Surrogate-model predictions

bixbyite In2O3, interstitial C next to interstitial H / ML-predicted HSE06 / binding energy (positive if they attract) (between neutral defects) 0.94 eV
TiO2, vacancy-mediated As_O (V_O partner) in the -1 charge state, anatase / ML-r2SCAN / migration enthalpy 2.77 eV
SiO2 in P3221, vanadium migration by the interstitial mechanism, α-quartz, charge +1 / ML-predicted r2SCAN / migration barrier 0.71 eV
2H-AlN, La substituting for Al paired with substitutional B on the Al site at nearest-neighbour distance / ML-estimated HSE06 / charge-neutral pair binding energy 0.59 eV
zincite (ZnO), Mo_Zn substitutional defect directly beside the Cu_Zn substitutional defect / surrogate HSE06 / defect-pair binding energy for Cu_Zn(0) + Mo_Zn(+3) → Cu_Zn–Mo_Zn(+3) 0.17 eV
zinc-blende GaAs in F-43m, Ga on As's site next to Mg on Ga's site / estimated HSE06 / binding energy of the neutral pair 0.9 eV
HfSiO4, C(i) in charge state 0, zircon-type / estimated r2SCAN / hopping barrier for long-range diffusion 1.85 eV
monoclinic HfO2, N in interstitial configuration in the +1 charge state / surrogate HSE06 / migration barrier 2.59 eV
baddeleyite (ZrO2), Ba_Zr-Si_Zr complex / ML-HSE06 / binding energy at E_F = the conduction band's bottom 0.34 eV
α-Al2O3 in R-3c, substitutional F on the O site adjacent to interstitial O / surrogate HSE06 (remark: shallow levels aren't counted) / position of the +2/+1 level above the VBM 0.74 eV
rutile GeO2, O vacancy as a nearest neighbour of Li substituting for Ge / ML-predicted HSE06 / binding energy, neutral complex from neutral partners 5.73 eV
silicon, interstitial Cl directly beside an extra Na atom between lattice sites / estimated HSE06 / energy released by the reaction Cl_i(+1) + Na_i(+1) → Cl_i–Na_i(+2) -0.06 eV
rhombohedral LiTaO3, Fe interstitial carrying total charge +3 / ML-HSE06 / migration barrier 1.95 eV
wurtzite GaN, As on the N site next to Cl on the N site / estimated HSE06 / binding energy for E_F pinned at the valence band's top -0.38 eV
h-BN in P63/mmc, substitutional C on the N site and substitutional Sc on the B site side by side / ML-HSE06 (remark: shallow levels aren't counted) / transition level above valence band (+2/+1) 0.25 eV
4H-SiC, single Sn atom replacing Si and B at a site normally held by Si side by side / surrogate HSE06 / binding energy (positive if they attract) (between neutral defects) 0.24 eV
litharge-type SnO, scandium at a tin site paired with a zinc atom occupying a tin site / ML-predicted HSE06 (remark: shallow levels aren't counted) / ε(+1/0) − E_V 0.14 eV
hexagonal La2O3, nearest-neighbor pair of a N interstitial and substitutional S on the O sublattice / ML-HSE06 (remark: shallow levels aren't counted) / distance of the +5/+3 level below the conduction band 3.9 eV
In0.5Ga0.5As, with In and Ga in alternate (001) planes (the real alloy is mostly random), C on the In sublattice and C on the In sublattice side by side / ML-estimated HSE06 / binding energy (Fermi level at the valence band's top) -0.06 eV
monoclinic Ga2O3, Sr_Ga-O_i pair / estimated HSE06 / defect-pair binding energy for Sr_Ga(-1) + O_i(+1) → Sr_Ga–O_i(0) 1.02 eV
ZrSiO4 in I41/amd, vacancy of Si next to interstitial Li / ML-estimated HSE06 / binding energy (positive if they attract) (v_Si(-4) + Li_i(+1) → v_Si–Li_i(-3)) 3.98 eV
orthorhombic Si2N2O, F occupying one N site with In occupying one Si site as its nearest neighbour / ML-HSE06 / binding energy for all-neutral constituents 3.59 eV
cubic BAs in F-43m, Cl interstitial and Ga substituting for B side by side / ML-estimated HSE06 / complex binding energy, Ga_B(0) + Cl_i(+1) → Ga_B–Cl_i(+1) 0.26 eV
C, H_C–V_C pair [-1], diamond-cubic / ML-predicted HSE06 / migration barrier 4.18 eV